Surrogate-model predictions

{"compound": "bulk 2H-WSe2", "system": "interstitial Ge in charge state +2", "method": "ML-r2SCAN", "kinetic barrier to long-range diffusion [eV]": 1.24}
{"compound": "Al2O3", "space_group": "R-3c", "system": "W_Al with a neighbouring V_Al in the -2 charge state, corundum", "method": "ML-estimated r2SCAN", "kinetic barrier to long-range diffusion [eV]": 2.91}
{"compound": "TiO2", "system": "interstitial W atom in the +2 charge state, anatase", "method": "estimated r2SCAN", "rate-limiting migration barrier [eV]": 1.84}
{"compound": "GaP", "space_group": "F-43m", "system": "Nb_Ga–V_Ga complex with charge -1, zinc-blende", "method": "estimated r2SCAN", "activation energy for migration [eV]": 2.17}
{"compound": "Ge", "space_group": "Fd-3m", "system": "P migration by the interstitial mechanism, diamond-cubic, charge +1", "method": "ML-r2SCAN", "diffusion barrier [eV]": 0.44}
{"compound": "Au", "system": "P on Au moving with a neighbouring V_Au, fcc", "method": "surrogate r2SCAN", "migration barrier [eV]": 0.27}
{"compound": "C", "space_group": "Fd-3m", "system": "+1 state of Mo in interstitial configuration, diamond-cubic", "method": "ML-r2SCAN", "migration energy [eV]": 2.98}
{"compound": "GeO2", "system": "mobile interstitial Fe carrying total charge 0, α-quartz", "method": "surrogate HSE06", "activation energy for migration [eV]": 0.37}
{"compound": "SiO2", "space_group": "P3221", "system": "H migration by the interstitial mechanism, α-quartz, charge -1", "method": "ML-predicted HSE06", "migration barrier [eV]": 0.73}
{"compound": "zinc-blende ZnSe", "system": "+1 state of interstitial Co atoms", "method": "estimated HSE06", "migration barrier [eV]": 0.38}
{"compound": "ZnS", "system": "interstitially diffusing Sn, q = +4, zinc-blende", "method": "estimated HSE06", "long-range migration barrier [eV]": 1.94}
{"compound": "wurtzite ZnO", "system": "Se_int(+2)", "method": "surrogate r2SCAN", "migration barrier [eV]": 0.79}
{"compound": "GaAs", "space_group": "F-43m", "system": "interstitial Nb diffusion, zinc-blende, charge 0", "method": "estimated r2SCAN", "kinetic barrier to long-range diffusion [eV]": 1.6}
{"compound": "CaF2", "space_group": "Fm-3m", "system": "interstitial S diffusion, fluorite-type, charge 0", "method": "estimated r2SCAN", "activation energy for migration [eV]": 0.64}
{"compound": "BN", "space_group": "F-43m", "system": "beryllium hopping via vacancies, zinc-blende, on B's site, paired with a vacancy of B, charge -4", "method": "ML-HSE06", "migration barrier [eV]": 2.96}
{"compound": "LaAlO3", "space_group": "R-3c", "system": "mobile interstitial Ge in the -2 charge state, rhombohedral", "method": "ML-predicted HSE06", "migration barrier [eV]": 1.16}
{"compound": "BeO", "system": "Hf(i)(+4), wurtzite", "method": "ML-r2SCAN", "migration barrier [eV]": 2.69}
{"compound": "BAs", "space_group": "F-43m", "system": "Te migration by the interstitial mechanism, zinc-blende, charge +2", "method": "ML-estimated r2SCAN", "diffusion barrier [eV]": 2.12}
{"compound": "ZnTe", "space_group": "F-43m", "system": "antimony hopping via vacancies, zinc-blende, on Zn's site, paired with a vacancy of Zn, charge -1", "method": "surrogate HSE06", "migration barrier [eV]": 1.55}
{"compound": "Sc2O3", "space_group": "Ia-3", "system": "interstitial Be atom in the +2 charge state, bixbyite", "method": "ML-estimated HSE06", "migration barrier [eV]": 1.87}
{"compound": "ZrN", "system": "I_Zr + V_Zr complex, rock-salt", "method": "ML-estimated r2SCAN", "hopping barrier for long-range diffusion [eV]": 3.74}
{"compound": "polar orthorhombic HfO2", "system": "Y interstitial, q = +3", "method": "ML-estimated r2SCAN", "activation energy for migration [eV]": 2.4}
{"compound": "Si", "system": "-2 state of vacancy-assisted Pd on Si sites (with V_Si), diamond-cubic", "method": "surrogate r2SCAN", "rate-limiting migration barrier [eV]": 1.46}
{"compound": "TiN", "system": "vacancy-mediated In_N (V_N partner), rock-salt", "method": "ML-predicted r2SCAN", "migration barrier [eV]": 3.58}
{"compound": "4H-SiC", "system": "Sn(Si) diffusing via V(Si) in charge state +1", "method": "ML-estimated HSE06", "migration barrier [eV]": 7.14}
{"compound": "Cu2O", "space_group": "Pn-3m", "system": "Hf_int^0, cuprite", "method": "surrogate r2SCAN", "migration enthalpy [eV]": 1.07}
{"compound": "MgO", "space_group": "Fm-3m", "system": "vacancy-mediated As diffusion, rock-salt, on O's site, paired with a vacancy of O, charge -1", "method": "ML-predicted r2SCAN", "diffusion barrier [eV]": 4.71}
{"compound": "Si3N4", "space_group": "P63/m", "system": "Pd on interstitial sites in the +1 charge state, β-phase", "method": "ML-estimated r2SCAN", "migration barrier [eV]": 0.24}
{"compound": "GaSb", "space_group": "F-43m", "system": "interstitially diffusing Se [0], zinc-blende", "method": "estimated HSE06", "migration energy [eV]": 0.91}
{"compound": "ZrO2", "system": "I_O bound to a nearest-neighbour O vacancy in charge state +1, monoclinic", "method": "ML-predicted r2SCAN", "migration barrier [eV]": 2.82}
{"compound": "wurtzite AlN", "system": "interstitial C atom in the +4 charge state", "method": "estimated HSE06", "migration barrier [eV]": 1.85}
{"compound": "Cu", "system": "Y on Cu moving with a neighbouring V_Cu, fcc", "method": "surrogate r2SCAN", "migration barrier [eV]": 1.04}